Estimates for ideal, clean interfaces

estimated r²SCAN+rVV10 gives a film of hexagonal Hf(10-11) on cubic CoSi2(111) a work of separation of 4.01 J/m2.

estimated r²SCAN+rVV10 predicts that P63/mmc V2GaC(10-10) on P63/mmc PdTe(10-10) has a work of separation of 1.23 J/m2.

estimated r²SCAN+rVV10 predicts that a film of tetragonal InPS4(100) on rock-salt NiO(100) has a work of separation of 0.61 J/m2.

estimated r²SCAN+rVV10 gives a film of zinc-blende ZnTe(100) on tetragonal KGa3(112) a work of separation of 0.77 J/m2.

estimated r²SCAN+rVV10 gives a film of tetragonal TaMoN(001) on tetragonal TiAl(001) a work of separation of 3.78 J/m2.

estimated r²SCAN+rVV10 gives I4/mmm MoSi2(101) on P-3m1 CaMg2Bi2(0001) (remark: this method failed a lab check: work of separation) a work of separation of 1.46 J/m2.

estimated r²SCAN+rVV10 gives a film of tetragonal Ni2B(211) on rock-salt TbN(100) (remark: this method failed a lab check: work of separation) a work of separation of 2.45 J/m2.

estimated r²SCAN+rVV10 predicts that a film of sulvanite-type Cu3VSe4(110) on cubic PbTe(110) has a work of separation of 0.72 J/m2.

estimated r²SCAN+rVV10 predicts that a film of hexagonal LaZn5(11-21) on marcasite-type OsSb2(010) (remark: this method failed a lab check: work of separation) has a work of separation of 1.78 J/m2.

estimated r²SCAN+rVV10 gives K(110) on MoC(10−10) (tungsten carbide structure) (remark: this method has passed no lab check, and failed one on pairs that react) a work of separation of 1.26 J/m2.

estimated r²SCAN+rVV10 gives a film of A15 Nb3Au(111) on cubic Fe(111) a work of separation of 5.47 J/m2.

estimated r²SCAN+rVV10 gives a film of L12 VRh3(110) on rhombohedral La4Ti3O12(10-14) (remark: this method failed a lab check: work of separation) a work of separation of 1.84 J/m2.

estimated r²SCAN+rVV10 gives a film of tetragonal NbPd3(101) on orthorhombic Mo2C(010) a work of separation of 5.6 J/m2.

estimated r²SCAN+rVV10 gives Cmcm Ta3N5(110) on P-31m CaSb2O6(10-12) a work of separation of 1.43 J/m2.

estimated r²SCAN+rVV10 gives Fm-3m PbTe(100) on P42/mnm TiO2(100) a work of separation of 0.49 J/m2.

estimated r²SCAN+rVV10 predicts that a film of hexagonal Hf(10-10) on hexagonal NbN(10-10) has a work of separation of 3.84 J/m2.

estimated r²SCAN+rVV10 predicts that a film of tetragonal ZrS(001) on cubic ThN(100) has a work of separation of 1.72 J/m2.

estimated r²SCAN+rVV10 gives a film of rhombohedral NaHF2(01-12) on HfO2(001) (Pbca) a work of separation of 1.44 J/m2.

estimated r²SCAN+rVV10 gives a film of L12 CuAu3(100) on monoclinic BiVO4(010) (remark: this method failed a lab check: work of separation) a work of separation of 0.93 J/m2.

estimated r²SCAN+rVV10 predicts that a film of SiO2(101) (P41212) on orthorhombic SrCaSn(001) has a work of separation of 2.43 J/m2.

estimated r²SCAN+rVV10 predicts that a film of rock-salt NdTe(100) on cubic PbS(110) (remark: this method failed a lab check: work of separation) has a work of separation of 0.77 J/m2.

estimated r²SCAN+rVV10 gives a film of hcp Os(10-11) on orthorhombic TlI(010) (remark: this method failed a lab check: work of separation) a work of separation of 1.12 J/m2.

estimated r²SCAN+rVV10 gives a film of rhombohedral Y2C(10-14) on orthorhombic V6Si5(010) a work of separation of 2.76 J/m2.

estimated r²SCAN+rVV10 predicts that a film of monoclinic Sr2Ru3O10(10-1) on hexagonal WN(10-12) has a work of separation of 4.81 J/m2.

estimated r²SCAN+rVV10 predicts that Ccce AuSn4(001) on R-3m TlErS2(0001) (remark: this method failed a lab check: work of separation) has a work of separation of 0.36 J/m2.

estimated r²SCAN+rVV10 predicts that a film of orthorhombic CaAg(010) on hexagonal Hf(10-10) has a work of separation of 1.96 J/m2.

estimated r²SCAN+rVV10 gives a film of hexagonal MgB2(10-11) on hexagonal WS2(0001) (remark: this method failed a lab check: work of separation) a work of separation of 0.57 J/m2.

estimated r²SCAN+rVV10 gives a film of tetragonal NbPd3(001) on cubic GaP(100) (remark: this method failed a lab check: work of separation) a work of separation of 3.51 J/m2.

estimated r²SCAN+rVV10 gives a film of orthorhombic CaAg(010) on cubic Co2MnSi(211) a work of separation of 2.49 J/m2.

estimated r²SCAN+rVV10 predicts that a film of rhombohedral Bi4Se3(0001) on tetragonal MoO2(101) has a work of separation of 0.75 J/m2.

estimated r²SCAN+rVV10 predicts that a film of cubic Fe(111) on C15 HfMo2(111) has a work of separation of 4.53 J/m2.

estimated r²SCAN+rVV10 predicts that a film of hexagonal Pt2Ge(11-21) on cubic SrHg(111) has a work of separation of 2.13 J/m2.